Machine-learning estimates (not first-principles results).

At the ML-DFT-LDA level, O₄H₃ (Pm3̄m) shows an estimated band gap Eg of 0.00 eV.

At the ML-HSE06 with spin-orbit coupling level, La₂Sc₃Ni₂₄P₉ (lanthanum scandium nickel phosphide) (P4̄2m) shows an estimated band gap Eg of 0.00 eV.

According to ML-r²SCAN+rVV10 with HSE06 band edges, monolayer WSSe (Se side down) on PdTe2 (remark: this method failed a lab check) has an electron Schottky barrier of 1.37 eV.

According to ML-r2SCAN meta-GGA, the (110) surface of SO2F2 (I41md) has an ionization potential of 9.32 eV.

At the ML-r2SCAN meta-GGA level, Mg2NbN3 (C2/c) (at 300 K) shows a phonon thermal conductivity of the isotopically pure crystal of 21.3 W m-1 K-1.

According to ML-PBEsol+SOC, Tm6In2Te3Au (R-3m) has an intrinsic resistivity at 300 K of 60 μΩ·cm.

According to ML-HSE06, on the structure from r²SCAN+U, La2O3 (R-3c) has an electronic dielectric constant of 3.91.

At the ML-r²SCAN+rVV10 with HSE06 band edges level, a Pd atom occupying a Te lattice site in Cd₄TeSe₃ (P4̄3m) (under the most favorable growth conditions for the defect) (remark: further charges may be stable) shows a formation energy for EF in the middle of the band gap of 1.90 eV.

At the ML-r2SCAN meta-GGA level, Sr₃SnSeS₃ (R3m) (remark: without LO-TO splitting) shows a top zone-centre optical mode of 226 cm⁻¹.

At the ML-r²SCAN+rVV10 with HSE06 band edges level, HfSe₂(0001) (P3̄m1) with a TiO₂(100) (P4₂/mnm) overlayer, coincidence cell 2 shows a ΔEv (TiO₂ relative to HfSe₂) of -2.35 eV.

At the ML-r²SCAN+rVV10 with HSE06 band edges level, a Cu(111) (Fm3̄m)/GaAs(111)B (F4̄3m) stack (remark: this method failed a lab check) shows an electron Schottky barrier of 0.87 eV.

According to ML-HSEsol, Cd₅Te₄S (Imm2) has a heat of formation of -0.56 eV per atom.

According to ML-r²SCAN with HSE06 band edges, N on O's site in Na3VOS3 (Cmc21) (in the growth that favours it most) (remark: further charges may be stable) has a formation energy for EF in the middle of the band gap of 2.01 eV.

At the ML-r²SCAN+rVV10 level, Ni(001) on rock salt-type VN(001) (remark: this method failed a lab check) shows an ideal work of separation (W_sep) of 2.81 J m-2.

According to ML-r2SCAN meta-GGA, the (010) Ge₂TaNbN₆ surface (P2₁/c) has an ionization potential of 5.95 eV.

At the ML-r²SCAN+rVV10 level, C₁₁H₉ClS₄ (P2₁) shows an average electron effective mass of 5.7 m0.